ML estimates for known or invented materials (not calculations)

Formula & Space group & Method & ε$_{s}$ \\
\hline
K3AuTe & Cmcm, orthorhombic & ML-r²SCANh & 7.8 \\
Fe$_{7}$In$_{5}$O$_{18}$ & No. 1 & ML-r²SCAN+U, with HSE06's ε∞ & 17.5 \\
Sr3Mg2Cs2Sb4 & P-3m1 & ML-r²SCAN and r²SCAN+rVV10 & 13.1 \\
Y$_{2}$BaO$_{4}$ & No. 64 & ML-r²SCAN and HSE06 & 20.9 \\
Ge(OH)Cl & No. 12 & ML-r²SCAN and r²SCAN+rVV10 & 12.1 \\
CaAlAsO & No. 186 & ML-r²SCAN0 & 10.8 \\
Mg$_{3}$(GdO$_{3}$)$_{2}$ & No. 58 & ML-DFT-r2SCAN & 17.1 \\
Ca$_{4}$Mg$_{9}$Ni$_{2}$O$_{15}$ & No. 15 & ML-r²SCAN+U and HSE06 & 12.1 \\